Surrogate-model predictions for materials that may not exist.

| Compound | Space group | Case | Functional | Remark | Result |
|---|---|---|---|---|---|
| CoAl₇Nb₈O₃₁F | #6 | (010) surface plane | ML-r2SCAN | - | surface energy γ 1.14 J/m² |
| junction between GaAs₀.₁₂₅Sb₀.₈₇₅ and MgS, (001) orientation, at the in-plane lattice constant of GaSb | - | - | ML-HSE06 + spin-orbit coupling | this method failed a lab check | valence band step from MgS to GaAs₀.₁₂₅Sb₀.₈₇₅ 2.41 eV |